# Values estimated by a neural network for known or invented materials (not simulated directly)

Calculations on W2B on Ge(111) with ML-r2SCAN with HSE06 band edges (remark: this method failed a lab check) yield a barrier height Φ_Bn of 0.6 eV.
Calculations on a dilute solid solution of copper in Sn (#227) with ML-DFT (r2SCAN) yield a solution enthalpy referenced to the pure solute element of 1.3 eV.
With ML-r2SCAN+rVV10, we obtain for VSe4 (#14) a shear modulus of 13 GPa.
With ML-r2SCAN+rVV10 with HSE06 band edges, we obtain for the cubic Fe(110)/orthorhombic Sr2Si(100) interface (remark: this method failed a lab check) a barrier height Φ_Bn of 0.1 eV.
Calculations on Pt3InTlCa3F24 (#6) with ML-hybrid DFT (HSE06) yield a predicted energy band gap of 3.8 eV.
With ML-DFT (r2SCAN), we obtain for MgTa on amorphous ZrO2, with 7 O/nm² at the interface (remark: a learned potential made the glass) a rigid work of separation of 3.1 J m⁻².
With ML-HSE06 + SOC, we obtain for the interface of In0.3125Ga0.6875As with InP (substrate: GaAs(001)) (remark: this method failed a lab check) a conduction band step from In0.3125Ga0.6875As to InP of 0.1 eV.
With ML-DFT (r2SCAN), we obtain for Cu7AgP8N16 (#146) (at 300 K) a lattice thermal conductivity κ_l in the absence of isotopic disorder of 3.1 W/m·K.
Calculations on the MnAs4N2H8O4 homobilayer with ML-r2SCAN+rVV10 (remark: this method failed a lab check) yield a work of separation of 0.35 J m⁻².
With ML-DFT (r2SCAN), we obtain for Al2Ir3In3 (#123) a formation energy per atom of -0.5 eV atom⁻¹.
Calculations on TiIr in contact with InAlP2(001) with ML-DFT (r2SCAN) yield a γ_int of 0.5 J m⁻².
Calculations on the (001) surface plane of SnYLa2C (#123) with ML-DFT (r2SCAN) yield a work function φ of 2.5 eV.